ML estimates for known or invented materials (not simulated directly).

According to ML-r2SCAN+rVV10 with HSE06 band edges, I4/mcm TlInSe$_{2}$(110) with a Pm$\bar{3}$m BaMoO$_{3}$(100) overlayer (remark: this method failed a lab check) has an electron Schottky barrier of -0.14 eV.
At the ML-r2SCAN+rVV10 with HSE06 band edges level, Pbam Ca$_{2}$SnO$_{4}$(010) with an I4$_{1}$/amd Mo$_{2}$N(001) overlayer, lattice match 4 (remark: this method failed a lab check) shows an electron Schottky barrier of 0.86 eV.
According to ML-r2SCAN+rVV10 with HSE06 band edges, R$\bar{3}$m KNdTe$_{2}$(10$\bar{1}$1) with a Pmmn Cu$_{3}$Sn(100) overlayer (remark: this method failed a lab check; 4f levels left out) has an electron Schottky barrier of 0.65 eV.
According to ML-r2SCAN+rVV10 with HSE06 band edges, I41md NbP(001) on I-42d CuInS2(101) (remark: this method failed a lab check) has an electron Schottky barrier of 0.37 eV.